ML-HSE gives the strontium calcium antimonide Sr$_2$CaSb$_2$ (Ibam) a formation enthalpy of -1.2 eV atom⁻¹. ML-r²SCAN gives Y3Zr4 (P63/m) a formation enthalpy of 0.1 eV atom⁻¹. ML-r²SCAN+rVV10 predicts that AuSn$_2$GeSe$_4$ (P2/m) has a formation enthalpy of -0.3 eV atom⁻¹. ML-r²SCAN+rVV10 predicts that the sodium rubidium yttrium phosphide NaRb$_2$YP$_2$ (P$\bar{3}$m1) has a formation enthalpy of -0.8 eV atom⁻¹. ML-r²SCAN gives the iron iridium aluminum silicide FeIr$_2$AlSi$_2$ (Pnma) a formation enthalpy of -0.6 eV atom⁻¹. ML-r²SCAN gives intermetallic Ca$_8$NiZn$_2$ (C2/m) a formation enthalpy of 0.0 eV atom⁻¹. ML-r²SCAN+U gives Y$_7$TiW$_7$SiO$_{32}$ (P1) a formation enthalpy of -3.0 eV atom⁻¹. ML-r²SCAN+rVV10 predicts that Cd3In2SiSn2As8 (I-4) has a formation enthalpy of -0.2 eV atom⁻¹. ML-optB86b-vdW gives Mg3FeAg6Pd6 (P4/mmm) a formation enthalpy of -0.3 eV atom⁻¹. ML-r²SCAN predicts that RbKZnH4 (Cmcm) has a formation enthalpy of -0.3 eV atom⁻¹. ML-r²SCAN+rVV10 predicts that BaCd$_3$Mn$_2$Te$_3$Se$_3$ (R3m) has a formation enthalpy of -0.9 eV atom⁻¹. ML-HSE06+D3 predicts that AsH$_2$ (Pnma) has a formation enthalpy of 0.1 eV atom⁻¹. ML-r²SCAN predicts that the rhodium magnesium boride Rh$_3$MgB (I4/mcm) has a formation enthalpy of -0.4 eV atom⁻¹. ML-r²SCAN predicts that intermetallic Pt$_4$Au$_3$In (P4/mmm) has a formation enthalpy of -0.2 eV atom⁻¹. ML-r²SCAN+U+rVV10 predicts that the magnesium manganese indium iodide MgMnIn$_2$I$_6$ (P$\bar{1}$) has a formation enthalpy of -0.8 eV atom⁻¹. ML-HSE gives the magnesium titanium oxide MgTi$_4$O$_8$ (Imm2) a formation enthalpy of -3.1 eV atom⁻¹.